Surrogate-model predictions for real and hypothetical materials (not calculations).

ML-r2SCAN+rVV10 gives amorphous Sn29Sb14Si57 (remark: a learned potential made the glass) an E_form of 0.20 eV atom⁻¹.
ML-r2SCAN+rVV10 predicts that amorphous Al73Ti16Hf11 oxide (remark: a learned potential made the glass) has an E_form of -3.31 eV atom⁻¹.
ML-r2SCAN+rVV10 predicts that amorphous Sb16B24S60 (remark: a learned potential made the glass) has an E_form of -0.43 eV atom⁻¹.
ML-r²SCAN predicts that Co51Fe38Nb6Ga5 metallic glass (at.%) (remark: a learned potential made the glass) has an E_form of 0.05 eV atom⁻¹.
ML-r²SCAN gives Co62Zr22Ni16 metallic glass (at.%) (remark: a learned potential made the glass) an E_form of -0.07 eV atom⁻¹.
ML-r2SCAN+rVV10 predicts that amorphous Sn61Bi39 oxide (remark: a learned potential made the glass) has an E_form of -1.65 eV atom⁻¹.
ML-r2SCAN+rVV10 predicts that a-Ge16Te40S44 (at.%) (remark: a learned potential made the glass) has an E_form of -0.06 eV atom⁻¹.
ML-r2SCAN+rVV10 gives amorphous Ge22Te45S33 (remark: a learned potential made the glass) an E_form of -0.09 eV atom⁻¹.
ML-r2SCAN+rVV10 gives amorphous N43Y38Bi19 oxide (remark: a learned potential made the glass) an E_form of -2.33 eV atom⁻¹.
ML-r²SCAN gives amorphous W65Y35 (remark: a learned potential made the glass) an E_form of 0.44 eV atom⁻¹.
ML-r2SCAN+rVV10 predicts that a-Ge24Te54S22 (at.%) (remark: a learned potential made the glass) has an E_form of -0.04 eV atom⁻¹.
ML-r2SCAN+rVV10 gives a-(ZnO)0.824(Ta2O5)0.124(In2O3)0.053 (remark: a learned potential made the glass) an E_form of -2.05 eV atom⁻¹.